Estimates for ideal, clean interfaces

Pm-3m ScAl3(110) on P63/mmc TiSe(10-10) was studied in ML-estimated r2SCAN+rVV10, where its interface separation energy equals 1.46 J m⁻². Within ML-estimated r2SCAN+rVV10, a film of antifluorite Ir$_{2}$P(100) on face-centered cubic Rh(111) is found to have an interface separation energy of 4.93 J m⁻². Within ML-estimated r2SCAN+rVV10, a film of orthorhombic Mo$_{2}$C(101) on zircon-type CaCrO$_{4}$(100) (remark: this method failed a lab check: work of separation) is found to have an interface separation energy of 2.24 J m⁻². Within ML-estimated r2SCAN+rVV10, a film of tetragonal TaO$_{2}$(101) on body-centered cubic Na(111) is found to have an interface separation energy of 0.9 J m⁻². Pnma LaYO3(001) on Ia-3 Ho2O3(110) was studied in ML-estimated r2SCAN+rVV10, where its interface separation energy equals 1.67 J m⁻². a film of cubic CoSi$_{2}$(111) on t-ZrO$_{2}$(101) was studied in ML-estimated r2SCAN+rVV10 (remark: this method failed a lab check: work of separation), where its interface separation energy equals 1.79 J m⁻². a film of hexagonal VB$_{2}$(10$\bar{1}$1) on hexagonal LaCu$_{2}$(10$\bar{1}$0) was studied in ML-estimated r2SCAN+rVV10, where its interface separation energy equals 3.17 J m⁻². Within ML-estimated r2SCAN+rVV10, a film of sulvanite-type Cu$_{3}$VSe$_{4}$(100) on SiC(110) [F$\bar{4}$3m] is found to have an interface separation energy of 0.93 J m⁻². a film of Chevrel-phase Mo$_{3}$Te$_{4}$(10$\bar{1}$1) on MAX-phase Zr$_{2}$InN(0001) was studied in ML-estimated r2SCAN+rVV10, where its interface separation energy equals 2.21 J m⁻². a film of cubic ZrIr$_{3}$(100) on tetragonal Pb$_{2}$ZrTiO$_{6}$(100) [perovskite (110)] was studied in ML-estimated r2SCAN+rVV10 (remark: this method failed a lab check: work of separation), where its interface separation energy equals 2.54 J m⁻². Within ML-estimated r2SCAN+rVV10, the CoAl(110)/LaGaO$_{3}$(010) interface (remark: this method failed a lab check: a work of adhesion's change between two substrates) is found to have a work of interfacial separation per unit area of 2.34 J m⁻². Within ML-estimated r2SCAN+rVV10, a film of SiC(111)B [F$\bar{4}$3m] on cubic PrN(100) is found to have an interface separation energy of 2.37 J m⁻². a film of orthorhombic Y$_{4}$C$_{5}$(010) on orthorhombic Nb$_{3}$B$_{4}$(101) was studied in ML-estimated r2SCAN+rVV10, where its interface separation energy equals 3.74 J m⁻². a film of rhombohedral Ni$_{3}$S$_{2}$(01$\bar{1}$2) on face-centered cubic Pt(100) was studied in ML-estimated r2SCAN+rVV10, where its interface separation energy equals 3.54 J m⁻². Within ML-estimated r2SCAN+rVV10, Pm-3m YAg(110) on R-3m Y2C(0001) is found to have an interface separation energy of 1.81 J m⁻². Within ML-estimated r2SCAN+rVV10, a film of B2 SmRh(110) on monoclinic LaNbO$_{4}$(110) (remark: this method failed a lab check: work of separation) is found to have an interface separation energy of 1.53 J m⁻². a film of orthorhombic ScAlN$_{2}$(100) [wurtzite (11-20)] on cubic MgAl$_{2}$O$_{4}$(111) was studied in ML-estimated r2SCAN+rVV10, where its interface separation energy equals 3.14 J m⁻². a film of trigonal SrMg$_{2}$Sb$_{2}$(10$\bar{1}$1) on cubic CdTe(100) was studied in ML-estimated r2SCAN+rVV10, where its interface separation energy equals 0.56 J m⁻². Within ML-estimated r2SCAN+rVV10, a film of trigonal Sb$_{2}$Te(0001) on cubic FeNi$_{3}$(111) is found to have an interface separation energy of 1.76 J m⁻². Within ML-estimated r2SCAN+rVV10, a film of pyrite-type PdAs$_{2}$(110) on orthorhombic PdGe(101) is found to have an interface separation energy of 1.67 J m⁻². P42/mnm IrO2(101) on Fm-3m Li3Sb(111) was studied in ML-estimated r2SCAN+rVV10 (remark: this method failed a lab check: work of separation), where its interface separation energy equals 1.81 J m⁻². a film of hexagonal YSi$_{2}$(10$\bar{1}$0) on hexagonal KSnAs(10$\bar{1}$0) was studied in ML-estimated r2SCAN+rVV10 (remark: this method failed a lab check: work of separation), where its interface separation energy equals 0.78 J m⁻². Within ML-estimated r2SCAN+rVV10, a film of cubic TiRu(111) on cubic CdSe(111)A (remark: this method failed a lab check: work of separation) is found to have an interface separation energy of 2.24 J m⁻². Fd-3m PrPt2(111) on I41md NbP(001) was studied in ML-estimated r2SCAN+rVV10, where its interface separation energy equals 3.48 J m⁻².